ML estimates for real and hypothetical materials (not first-principles results).

CaAu<sub>4</sub>Re<sub>4</sub> (#86) was studied in ML-r²SCAN, where its lead of parallel spins over the best other order equals -1 meV per magnetic atom.

Cs2PdBr4 (P4/mmm) was studied in ML-r²SCAN + spin-orbit coupling, where its conduction spin splitting equals 0.0 meV.

Within ML-r²SCAN, Ga2(HPO3)3 (P63/m) is found to have a hole Frohlich coupling of 9.6.

CaCr<sub>3</sub>V<sub>4</sub>O<sub>12</sub> (#12) was studied in ML-r²SCAN+U, where its lead of parallel spins over the best other order equals -8 meV per magnetic atom.

Ti2Mn2RhIrGe2 (P-4m2) was studied in ML-r²SCAN shifted to the HSE06 gap + spin-orbit coupling, where its refractive index at 589 nm (across c) equals 5.79.

Hf<sub>6</sub>ZnSe<sub>2</sub> (#189) was studied in ML-r²SCAN, where its density equals 12.5 g/cm³.

Within ML-r²SCAN+rVV10, Sb<sub>4</sub>Se<sub>3</sub> (#166) is found to have an interband ε2 (2 eV) of 32.1.

Within ML-r²SCAN, LaAlMgZn (P4mm) is found to have a plasmonic quality −ε1/ε2 at 633 nm of 0.30.

AgSbO<sub>2</sub>(TeO<sub>3</sub>) (#57) was studied in ML-r²SCAN, where its predicted gap slope with log volume equals 0.34 eV.

Sr3AsP (P21/c) was studied in ML-r²SCAN+rVV10, where its elastic constant (C44) equals 24.4 GPa.

Within ML-r²SCAN+rVV10, C<sub>4</sub>H<sub>20</sub>FO<sub>4</sub>As (#88) is found to have a predicted least direct gap of 6.25 eV.

Ba<sub>2</sub>Sr<sub>5</sub>CaRh (#107) was studied in ML-r²SCAN, where its resistivity times mean free path along best axis equals 40.6 ×10⁻¹⁶ Ω m².